# Predictions of a model fitted to DFT for materials that may not exist (not first-principles results)

We ran ML-r²SCAN on AuPb2 on F-terminated diamond(110) and found that its areal energy density of the interface is -4.29 J m⁻².
We ran ML-r²SCAN on MoMgB4 (space group No. 191) and found that its shear modulus is 178 GPa.
We ran ML-r2SCAN+D3 on amorphous As47Sb8Se45 (remark: a learned potential made the glass) and found that its energy of formation is 0.00 eV/atom.
When Bi6PtTe2 (space group No. 164) is calculated with ML-r²SCAN, the ħω_p is 3.22 eV.
We ran ML-r2SCAN+rVV10 with HSE06 band edges on TaSi2(0001) on top of LaCuOS(102), coincidence cell 3 (remark: this method failed a lab check) and found that its Schottky barrier to the conduction band is 1.48 eV.
We ran ML-r²SCAN on the (1 1 1) facet of PdAgMn2TaSc (space group No. 229) and found that its work function Φ is 3.81 eV.
We ran ML-HSE06 on Ni2Ga3O7H2 (space group No. 10) and found that its predicted E_g is 3.34 eV.
We ran ML-r2SCAN+rVV10 on Zn2PbO2 (space group No. 15) and found that its predicted E_g is 0.00 eV.
We ran ML-r2SCAN+rVV10 on C14H12Co3N2O12 (space group No. 2) and found that its effective mass of holes is 21.6 m_e.
When a-Si-B-Ca-O (cation ratio Si:B:Ca = 43:38:19) is calculated with ML-r2SCAN+rVV10 (remark: a learned potential made the glass), the mass density (ρ) is 2.36 g/cm3.
We ran ML-HSE06 on AcY3Bi12O24 (space group C2) and found that its electronic dielectric constant is 4.93.
We ran ML-r2SCAN, quasi-harmonic to first order on MgRh6Zn4 (space group P6/mmm) and found that its r2SCAN-calculated average linear thermal expansivity at T = 300 K is 10.9 10⁻⁶/K.
When Au3PtLa3 (space group No. 194) is calculated with ML-r²SCAN, the ħω_p is 2.87 eV.
We ran ML-r2SCAN+rVV10 with HSE06 band edges on an Ir(111) coating on rhombohedral perovskite-type LaAlO3(10−10) and found that its Schottky barrier to the conduction band is 2.57 eV.
When Ca vacancy (V_Ca) diffusion in CaTe (space group No. 225) (ion charge: 2, path: the easiest) is calculated with ML-r2SCAN+rVV10 on a learned potential's paths, the activation energy for migration is 1.63 eV.
We ran ML-HSE06 on interstitial F in GaYF6 (space group R-3) (remark: further charges may be stable) and found that its charge-state transition level (0/-) referenced to the VBM is 2.77 eV.
When Ru4In2Al2Nb2Cs (space group No. 194) is calculated with ML-r²SCAN, the bulk modulus K is 49.1 GPa.
When InCu4Lu (space group No. 216) is calculated with ML-r²SCAN, the shear modulus is 65 GPa.
We ran ML-r2SCAN with hybrid band edges on amorphous Ta0.8Tb0.2S2.3 on 4H-SiC (remark: a learned potential made the glass; this method failed a lab check; 4f levels left out) and found that its band offset CBM(Ta0.8Tb0.2S2.3) − CBM(4H-SiC) is 0.29 eV.
We ran ML-r²SCAN on Zn2Rh4HfMg (space group No. 123) and found that its ħω_p is 4.89 eV.
We ran ML-r2SCAN+rVV10 and HSE06 on Cu2TlRbO2 (space group No. 115) and found that its electronic dielectric constant is 4.49.
When Be4BO4N (space group R3m) is calculated with ML-r²SCAN, the bulk modulus K is 256 GPa.
When a dilute Zn solute in Ir (space group No. 225) is calculated with ML-r²SCAN, the solution energy relative to the elemental solute is -0.20 eV.
We ran ML-r2SCAN+rVV10 on WC(10-10) on TeO2(110) (remark: this method failed a lab check) and found that its ideal work of separation (W_sep) is 0.57 J m⁻².